Surrogate-model predictions

formula  symmetry  system  theory  result
alpha-quartz SiO2  -  B atom occupying a Si lattice site adjacent to a Sc atom occupying a Si lattice site (B_Si–Sc_Si)  ML-estimated HSE  E_bind for neutral pair from neutral constituents (isolated defects minus complex) 1.49 eV
wurtzite AlN  No. 186  Li atom occupying an Al lattice site adjacent to Be in an interstitial position (Li_Al–Be_i)  estimated HSE  E_bind for Li_Al′′ + Be_i^{••} → (Li_Al-Be_i)^{×} (isolated defects minus complex) 3.87 eV
2H-MoS2  -  Nb atom occupying a Mo lattice site adjacent to a Nb atom occupying a Mo lattice site (Nb_Mo–Nb_Mo)  ML-HSE  E_bind for neutral pair from neutral constituents (isolated defects minus complex) -0.53 eV
C  No. 227  Ga at a substitutional site adjacent to Si at a substitutional site (Ga_C–Si_C)  ML-HSE  E_bind for neutral pair from neutral constituents (isolated defects minus complex) -0.99 eV
bixbyite In2O3  Ia-3  La on In's site next to interstitial Fe  surrogate HSE  E_bind for La_In^{×} + Fe_i^{•••} → (La_In-Fe_i)^{•••} (isolated defects minus complex) 0.16 eV
zinc-blende GaAs  F-43m  Ge on Ga's site next to interstitial vanadium (V, which isn't a vacancy)  surrogate HSE  E_bind for Fermi energy at the valence band edge (isolated defects minus complex) -0.65 eV
wurtzite GaN  -  In atom occupying a Ga lattice site adjacent to a Sr atom occupying a Ga lattice site (In_Ga–Sr_Ga)  ML-estimated HSE  E_bind for In_Ga^{×} + Sr_Ga^{•} → (In_Ga-Sr_Ga)^{•} (isolated defects minus complex) 0.01 eV
zinc-blende GaSb  -  O atom occupying a Sb lattice site adjacent to a Si atom occupying a Ga lattice site (O_Sb–Si_Ga)  ML-estimated HSE  E_bind for neutral pair from neutral constituents (isolated defects minus complex) 1.07 eV
InGaZnO4  P2/m  Hf on In's site next to Nb on Ga's site, an ordered alloy  surrogate HSE  E_bind for Hf_In^{•} + Nb_Ga^{••} → (Hf_In-Nb_Ga)^{•••} (isolated defects minus complex) -0.32 eV
beta-Ga2O3  No. 12  S atom occupying an O lattice site adjacent to a Sb atom occupying a Ga lattice site (S_O–Sb_Ga)  surrogate HSE  E_bind for Fermi level at the host's own trapped hole's level (isolated defects minus complex) -2.25 eV
HfSiO4  No. 141  Y atom occupying a Hf lattice site adjacent to Na in an interstitial position (Y_Hf–Na_i)  surrogate HSE  E_bind for neutral pair from neutral constituents (isolated defects minus complex) 6.97 eV
anatase (TiO2)  -  Be atom occupying a Ti lattice site adjacent to a Ni atom occupying a Ti lattice site (Be_Ti–Ni_Ti)  ML-predicted HSE  E_bind for neutral pair from neutral constituents (isolated defects minus complex) 0.78 eV
zinc-blende CdTe  -  S atom occupying a Te lattice site adjacent to a Ti atom occupying a Cd lattice site (S_Te–Ti_Cd)  surrogate HSE  E_bind for S_Te^{×} + Ti_Cd^{•} → (S_Te-Ti_Cd)^{•} (isolated defects minus complex) 0.09 eV
HfZrO4  Pc  Cd on Hf's site next to Si on Hf's site, an ordered alloy  surrogate HSE  E_bind for neutral pair from neutral constituents (isolated defects minus complex) 1.05 eV
α-quartz GeO2  P3121  Ca on Ge's site next to interstitial Fe  surrogate HSE  E_bind for Ca_Ge′′ + Fe_i^{•} → (Ca_Ge-Fe_i)′ (isolated defects minus complex) 2.22 eV
3C-SiC  No. 216  Be atom occupying a Si lattice site adjacent to an In atom occupying a Si lattice site (Be_Si–In_Si)  ML-HSE  E_bind for Be_Si′′ + In_Si′ → (Be_Si-In_Si)′′′ (isolated defects minus complex) -0.9 eV
theta-Al2O3  -  Y atom occupying an Al lattice site adjacent to C in an interstitial position (Y_Al–C_i)  ML-predicted HSE  E_bind for neutral pair from neutral constituents (isolated defects minus complex) 0.37 eV
HfO2  No. 29  As atom occupying an O lattice site adjacent to a Lu atom occupying a Hf lattice site (As_O–Lu_Hf)  ML-predicted HSE  E_bind for neutral pair from neutral constituents (isolated defects minus complex) 2.3 eV
α-Ge  -  C at a substitutional site adjacent to Cu at a substitutional site (C_Ge–Cu_Ge)  ML-predicted HSE  E_bind for Fermi energy at the valence band edge (isolated defects minus complex) 0.36 eV
diamond cubic Si  -  Pd at a substitutional site adjacent to Mn in an interstitial position (Pd_Si–Mn_i)  ML-HSE  E_bind for Pd_Si′ + Mn_i^{×} → (Pd_Si-Mn_i)′ (isolated defects minus complex) 1.43 eV
monoclinic ZrO2  P21/c  interstitial H next to interstitial Mn  ML-predicted HSE  E_bind for neutral pair from neutral constituents (isolated defects minus complex) 1.58 eV
rock-salt MgO  -  Ge atom occupying a Mg lattice site adjacent to an In atom occupying a Mg lattice site (Ge_Mg–In_Mg)  surrogate HSE  E_bind for Ge_Mg′ + In_Mg^{•} → (Ge_Mg-In_Mg)^{×} (isolated defects minus complex) 0.54 eV
wurtzite BeO  -  Cl atom occupying an O lattice site adjacent to a Te atom occupying an O lattice site (Cl_O–Te_O)  surrogate HSE  E_bind for neutral pair from neutral constituents (isolated defects minus complex) 1.13 eV
zircon-type ZrSiO4  -  Ta atom occupying a Si lattice site adjacent to Li in an interstitial position (Ta_Si–Li_i)  ML-estimated HSE  E_bind for Ta_Si′ + Li_i′ → (Ta_Si-Li_i)′′ (isolated defects minus complex) 1.21 eV